Machine-learning estimates for real and hypothetical materials (not first-principles results)

Task: estimate the ML-r2SCAN result for crystalline Pt3ZrN4 in contact with HfO2, with 2 interfacial O atoms per nm² (remark: a learned potential made the glass; this method failed a lab check).
Answer: effective work function 4.68 eV

Q: What does ML-r2SCAN+rVV10 give for a neutral missing Te atom in Cu9Sc7Ba8Te21S2 (P21) (Te-rich)?
A: The defect formation enthalpy ΔHf is 3.10 eV.

Task: estimate the ML-r2SCAN+rVV10 with HSE06 band edges result for monoclinic Ba3As14 (010) on top of monoclinic Ga2O3 (100).
Answer: VBO (film − the substrate) 2.53 eV

Task: estimate the ML-r2SCAN+rVV10 result for CaP2O6N2H6 (P-3).
Answer: me* 0.54 m_e

Task: estimate the ML-r2SCAN+rVV10 result for Fm-3m ZrN(100) on F-43m AlP(110) (remark: this method failed a lab check).
Answer: separation work 1.29 J m⁻²

Task: estimate the ML-r2SCAN+rVV10 with HSE06 band edges result for a missing S atom in hafnium lead sulfide HfPbS3 (Pnma) (in the growth that favours it most) (remark: further charges may be stable).
Answer: formation energy with the Fermi level at midgap 1.15 eV

Q: What does ML-r2SCAN+rVV10 give for melt-quenched amorphous Se71Si20Ge9 (remark: a learned potential made the glass)?
A: The volumetric mass density is 3.58 g/cm^3.

Task: estimate the ML-r2SCAN+rVV10 result for 1L-ZrSe3 in contact with TiN (100).
Answer: rigid work of separation 1.37 J m⁻²

Q: What does ML-r2SCAN give for the cesium potassium cobalt oxide CsK2CoO2 (I4/mmm)?
A: The ε_elec from r2SCAN is 3.76.

Task: estimate the ML-r2SCAN result for the (11-23) surface plane of La-Al-Sn compound LaAlSn (P63/mmc).
Answer: workfunction 3.76 eV

Task: estimate the ML-r2SCAN+rVV10 result for melt-quenched amorphous Mg0.54Si0.46O1.08N0.25 (remark: a learned potential made the glass).
Answer: ΔE_form -2.62 eV/atom

Task: estimate the ML-HSE06 result for ZnCr4P4O16 (P-6).
Answer: estimated energy gap 2.65 eV

Task: estimate the ML-r2SCAN result for the Ti-Ru-Ga compound TiRu4Ga5 (P4/nmm).
Answer: modulus of rigidity (G) 88 GPa

Task: estimate the ML-r2SCAN+rVV10 with HSE06 band edges result for Pb (001) bonded to Si3N4 (10−10) (α-silicon nitride structure).
Answer: Schottky barrier Φn 4.04 eV

Task: estimate the ML-r2SCAN with HSE06 band edges result for Eu on top of AlN (000-1) (remark: this method failed a lab check).
Answer: Schottky barrier Φn 2.74 eV

Task: estimate the ML-r2SCAN+rVV10 with HSE06 band edges result for CuZn(110) on SrF2(110) (fluorite structure).
Answer: Schottky barrier Φn 3.88 eV

Q: What does ML-r2SCAN+rVV10 with HSE06 band edges give for N incorporated on the Se sublattice in Ba5Se4S (Immm) (remark: further charges may be stable)?
A: The (+/0) level relative to the valence band maximum is 0.79 eV.

Q: What does ML-r2SCAN give for BaY4Au4 (P-3m1)?
A: The B0 is 56 GPa.

Q: What does ML-r2SCAN give for the K–Rb antisite pair in rubidium potassium cadmium fluoride RbKCdF4 (I4mm) (charge: 0)?
A: The formation energy of a pair of neighbouring anti-site defects is -0.03 eV.

Q: What does ML-r2SCAN give for melt-quenched amorphous Ta2O5-BaO-TiO2-WO3 (20.4 mol% BaO, 17.5 mol% TiO2 and 16.1 mol% WO3, balance Ta2O5) (remark: a learned potential made the glass)?
A: The static dielectric constant ε0 is 17.9.

Q: What does ML-r2SCAN with HSE06's shift give for melt-quenched amorphous Se84Ga9Sb4Ge3 (remark: a learned potential made the glass; this method failed a lab check)?
A: The estimated Tauc gap is 1.36 eV.

Task: estimate the ML-r2SCAN+rVV10, quasi-harmonic to first order result for the cesium rubidium vanadium oxide Cs2RbVO4 (P21/m).
Answer: r2SCAN-calculated average linear thermal expansivity at T = 300 K 22.5 ppm/°C

Q: What does ML-HSE06 give for KPbRuCl6 (P1)?
A: The estimated energy gap is 1.75 eV.

Task: estimate the ML model of a learned potential result for melt-quenched amorphous SiO2-Sc2O3-Al2O3-TiO2 (16.3 mol% Sc2O3, 7.2 mol% TiO2 and 4.2 mol% Al2O3, balance SiO2).
Answer: volumetric mass density 2.61 g/cm^3